Surrogate-model predictions

Calculations on a film of tetragonal HfSiS(001) on NaCl-type HoS(100) with estimated r2SCAN+rVV10 yield a work of separation of 0.8 J m-2.
With estimated r2SCAN+rVV10, we obtain for a film of cubic YbHg(110) on cubic CsAu(110) (remark: this method failed a lab check: work of separation) a work of separation of 1.1 J m-2.
Calculations on a film of cubic CuI(111)B on tetragonal BaSe3(100) with estimated r2SCAN+rVV10 yield a work of separation of 0.4 J m-2.
With estimated r2SCAN+rVV10, we obtain for a film of tetragonal CuBSe2(101) on orthorhombic CrSBr(001) a work of separation of 0.3 J m-2.
Calculations on a film of rhombohedral B6P(10-11) on scheelite-type CaZnF4(101) with estimated r2SCAN+rVV10 yield a work of separation of 1.9 J m-2.
With estimated r2SCAN+rVV10, we obtain for a film of cubic YPt3(110) on face-centered cubic Ni(100) a work of separation of 4 J m-2.
Calculations on a film of tetragonal WB(112) on cubic SrPd2(100) with estimated r2SCAN+rVV10 yield a work of separation of 2.7 J m-2.
With estimated r2SCAN+rVV10, we obtain for a film of CsCl-type YbPd(110) on rhombohedral NaHF2(11-20) (remark: this method failed a lab check: work of separation) a work of separation of 0.8 J m-2.
Calculations on a film of tetragonal Pd4Se(110) on orthorhombic IrGe(011) with estimated r2SCAN+rVV10 yield a work of separation of 3.2 J m-2.
Calculations on a film of hexagonal LaZn5(10-10) on rhombohedral RbNdS2(0001) with estimated r2SCAN+rVV10 (remark: this method failed a lab check: work of separation) yield a work of separation of 0.4 J m-2.
Calculations on P4/mmm TiAl(110) on Fm-3m NaCl(100) with estimated r2SCAN+rVV10 (remark: this method failed a lab check: work of separation) yield a work of separation of 0.7 J m-2.
With estimated r2SCAN+rVV10, we obtain for a film of orthorhombic GdAlO3(100) on cubic CaF2(110) a work of separation of 1.7 J m-2.
With estimated r2SCAN+rVV10, we obtain for R-3m KErS2(10-14) on I-42d ZnSnAs2(110) a work of separation of 0.5 J m-2.
With estimated r2SCAN+rVV10, we obtain for a film of hexagonal Zr(10-10) on tetragonal ScPO4(110) (remark: this method failed a lab check: work of separation) a work of separation of 1.4 J m-2.
Calculations on P4/mmm FePt(101) on Fm-3m SrF2(111) with estimated r2SCAN+rVV10 (remark: this method failed a lab check: work of separation) yield a work of separation of 0.5 J m-2.
Calculations on a film of orthorhombic VB(010) on tetragonal Ba2Nb5O9(001) with estimated r2SCAN+rVV10 yield a work of separation of 4.6 J m-2.
With estimated r2SCAN+rVV10, we obtain for P6/mmm CoSn(10-10) on Amm2 BaTiO3(100) (remark: this method failed a lab check: work of separation) a work of separation of 1.5 J m-2.
Calculations on P-6m2 WC(10-11) on I-42d CdGeAs2(110) with estimated r2SCAN+rVV10 (remark: this method failed a lab check: work of separation) yield a work of separation of 2.5 J m-2.